At the ML-r2SCAN level, tetragonal Sc2ThLaGe2 (No. 123) shows a spectral width of the indefinite-permittivity range of 0.000 eV.

According to ML-r2SCAN, LaZn3B (P4mm) has a spectral width of the indefinite-permittivity range of 0.000 eV.